Surrogate-model predictions

a VP(10-10)/Ge(100) junction was studied in surrogate r2SCAN+rVV10 (remark: this method failed a lab check: work of separation), where its work of separation equals 1.8 J/m².